Estimates, from a fitted model

ML-estimated linear thermal expansion coefficient [10⁻⁶/K]:
P63/mmc Pr2CSe = 10.1
GaSmO3 = 9.3
Cr6Al4Se3O18 = 7.2
R3 CdGa2GeS6 = 8.7
HgCrCl4 = 27.0
PdSi4 = 9.7
Al0.64Sc0.36N = 4.6
KScMo2O8 = 17.7
PdBr4 = 28.7
In2Sr3F12 = 19.1
P21/c As2Se5 = 24.3
TlSr2O7Na7 = 20.9
Bi2TeS6 = 14.7
Co0.1V0.9 = 9.1
RbSe3V = 28.0
KTbW2O8 = 10.4
Sr0.66Ca0.34CO3 (#62) = 21.4
TiC0.8736S0.0364 = 8.5
Ti3Si0.34Ge0.66C2 = 9.1
LuO = 11.4
Ca4BiGa3S10 = 10.7
MnCo1.94Fe0.06O4 = 12.3
Sn3Ag10Zn3Se12S2 = 9.1
VSb3 = 13.5